Values estimated by a neural network for known or invented materials.

Within ML-GW (G₀W₀@r²SCAN), Cu4SiS4 (space group I-42m, No. 121) is found to have a predicted VBM–CBM gap of 1.8 eV.

LaZrPd6 (space group P4/mmm, No. 123) was studied in ML-r2SCAN meta-GGA, where its predicted VBM–CBM gap equals 0.0 eV.

The (111) surface of Cs2AgSbCl6 (space group Fm-3m) was studied in ML-r2SCAN meta-GGA, where its E_surf equals 0.2 J/m2.

Ir2MoAl(102) surface (space group P4/mmm, No. 123) was studied in ML-RPBE, where its RPBE adsorption energy of H equals -0.7 eV.

BaLa2O4 (space group Cmc2_1, No. 36) was studied in ML-r2SCAN meta-GGA, where its electron band mass equals 0.8 m_e.

Within ML-r2SCAN meta-GGA, Mo in dilute solid solution in bcc elemental chromium is found to have a solution enthalpy referenced to the pure solute element of 0.6 eV.

Within ML-r2SCAN meta-GGA, Y3Mg3Cu2Ga (space group P-62m, No. 189) is found to have a plasma frequency ωp of 3.6 eV.

Within ML-RPBE, the (112) surface of RuPt6Zn (space group P4/mmm) is found to have a RPBE adsorption energy of CO of -1.7 eV.

In0.6875Ga0.3125As0.3125P0.6875/Al0.4375Ga0.5625As0.8125P0.1875 on a (110) InAs0.9375Sb0.0625 substrate was studied in ML-HSE06 with spin–orbit coupling (remark: this method failed a lab check), where its valence band offset (first layer relative to the second layer) equals -0.1 eV.

PdN2Ge (space group I4_1/amd, No. 141) was studied in ML-r2SCAN meta-GGA, where its resistivity ρ at 300 K equals 22 micro-ohm cm.

Within ML-r²SCAN+rVV10, Ba9Sn2GeSe9S3 (space group R3m) is found to have a predicted VBM–CBM gap of 1.2 eV.

Ni(111) on Mg2SiO4(100) (olivine structure) was studied in ML-r²SCAN+rVV10 with HSE06 band edges, where its n-type Schottky barrier height equals 3.6 eV.